A fitted model's guesses (not calculations):

ScRu on top of Si(111) by ML-r²SCAN with HSE06 band edges (remark: this method failed a lab check) -> φBn 0.31 eV
Hf2Si on top of AlSb(001) by ML-r²SCAN with HSE06 band edges (remark: this method failed a lab check) -> φBn 0.96 eV
VNi2Ga on top of Si(111) by ML-r²SCAN with HSE06 band edges (remark: this method failed a lab check) -> φBn 0.44 eV
Zr3Ga2 on top of 3C-SiC(001) by ML-r²SCAN with HSE06 band edges (remark: this method failed a lab check) -> φBn 0.40 eV
TaS2 on top of Si(111) by ML-r²SCAN with HSE06 band edges (remark: this method failed a lab check) -> φBn 0.22 eV
YRh5 on top of ZnSe(001) by ML-r²SCAN with HSE06 band edges (remark: this method failed a lab check) -> φBn 0.93 eV
Ba on top of AlGaN2(10-10) by ML-r²SCAN with HSE06 band edges (remark: this method failed a lab check) -> φBn 1.71 eV
ScPt3 on N-terminated diamond(001) by ML-r²SCAN with HSE06 band edges (remark: this method failed a lab check) -> φBn 3.39 eV
HfGe on top of 3C-SiC(001) by ML-r²SCAN with HSE06 band edges (remark: this method failed a lab check) -> φBn 0.35 eV
Pt3Si on top of AlGaAs2(110) by ML-r²SCAN with HSE06 band edges (remark: this method failed a lab check) -> φBn 0.93 eV
PtZn on top of 6H-SiC(0001) by ML-r²SCAN with HSE06 band edges (remark: this method failed a lab check) -> φBn 1.59 eV
PdSb2 on Si(111), with segregated Ir by ML-r²SCAN with HSE06 band edges (remark: this method failed a lab check) -> φBn 0.69 eV